Rough figures, taken from calculations and perturbed at random.

[approximate r2SCAN meta-GGA] The top of the highest hop in which the guest moves for migration of the Ge_Al–V_Al pair in θ-aluminum(III) oxide (q=-2) is about 3.4 eV.
Using approximate r2SCAN meta-GGA, we find that the top of the highest hop in which the guest moves for migration of the Mn_Nb–V_Nb pair in bcc columbium is about 0.38 eV.
For migration of the Cu_Zn–V_Zn pair in zincblende zinc monoselenide (q=-2, unpaired electrons: 1), the approximate HSE06 hybrid DFT top of the highest hop in which the guest moves is about 1.04 eV.
For Zr migration by the vacancy mechanism in TaN (P-6m2, WC-type, on Ta's site, paired with a vacancy of Ta), we find the approximate r2SCAN meta-GGA top of the highest hop in which the guest moves to be about 2.0 eV.
Estimated top of the highest hop in which the guest moves for migration of the Al_B–V_B pair in zincblende boron monoarsenide (q=-3) (remark: The r2SCAN search in 216 sites also met a path whose top is at only about 3.4 eV) (approximate HSE06 hybrid DFT): about 1.09 eV.
This section concerns migration of the Hf_Ga–V_Ga pair in zincblende gallium(III) antimonide (q=-2) (remark: At the lowest form or the saddle a carrier is only weakly bound, and spreads over much of the supercell), whose top of the highest hop in which the guest moves in approximate HSE06 hybrid DFT is about 1.24 eV.
Estimated top of the highest hop in which the guest moves for F migration by the vacancy mechanism in LaAlO3 (R-3c, rhombohedral, on O's site, paired with a vacancy of O, charge +3) (remark: The guest and the vacancy have formal charges of one sign, so they may repel, and be kept together only by the definition) (approximate r2SCAN meta-GGA): about 0.8 eV.
If approximate r2SCAN meta-GGA is used for migration of the As_Si–V_Si pair in 4H-carborundum (q=-2, unpaired electrons: 1), the resulting top of the highest hop in which the guest moves is about 2.52 eV.
Question: For migration of the Si_Cd–V_Cd pair in zincblende cadmium(II) telluride (q=0), what is the top of the highest hop in which the guest moves in approximate HSE06 hybrid DFT? Answer: about 1.72 eV.
The approximate r2SCAN meta-GGA value of the top of the highest hop in which the guest moves for migration of the Zr_Ga–V_Ga pair in zincblende gallium(III) antimonide (q=-2) is about 0.75 eV.
For migration of the Sn_Hf–V_Hf pair in monoclinic hafnium(IV) oxide (q=-4), we find the approximate r2SCAN meta-GGA top of the highest hop in which the guest moves to be 2.65 eV.
In approximate r2SCAN meta-GGA, the top of the highest hop in which the guest moves associated with migration of the Cl_O–V_O pair in rutile tin(IV) oxide (q=+1) (remark: The lowest form has the vacancy as far from the guest as the definition allows, so they may repel, and be kept together only by the definition) is 2.4 eV.
